# Learned estimates of DFT results for known or invented materials

Formula	Space group	Case	Theory	Remark	Result
Gd4Sc3BiO12	P21	-	ML-HSE06, on the structure from r²SCAN	-	electronic permittivity 4.4
InAs0.5P0.5/In0.375Al0.625As0.5625P0.4375 heterostructure, (110) orientation, at the in-plane lattice constant of InP	-	-	ML-HSE06+SOC	this method failed a lab check	hole barrier from the first layer into the second 0.3 eV
Ti2Rh3Ga	C2/m	-	ML-r²SCAN	-	plasma frequency 2.4 eV
MgZn3Se4Cl4	P-3m1	-	ML-r²SCAN+rVV10	-	hole mass 1.6 m_e
(21-30) La2Tl surface	P63/mmc	-	ML-r²SCAN	-	surface energy 0.8 J/m²
Na3Sc3CrGeI10	P21/c	-	ML-HSE	-	predicted band gap 1.3 eV
amorphous Al57Mg36B7 oxynitride with 8% N	-	-	ML-r²SCAN+rVV10	a learned potential made the glass	Young's modulus 135 GPa
Ba2Ag2TeOF11	P42/n	(110) surface	ML-r²SCAN+rVV10	-	ionization energy 6.7 eV
MoSe2(0001) (P63/mmc)/SnNb2O6(001) (C2/c)	-	-	ML-r²SCAN+rVV10 with HSE06 band edges	-	valence offset (film less substrate) 1.3 eV
Mn3Co3W	P4/mbm	(110) surface	ML-r²SCAN+rVV10	-	work function 4.4 eV
(013) MnTiGa2 surface	Pmmm	-	ML-r²SCAN	-	surface energy 1.4 J/m²
MgGe2O5	P-1	Mg migration by the vacancy mechanism, charge: 2, path: the easiest	ML-r²SCAN on a learned potential's paths	-	migration barrier 2.7 eV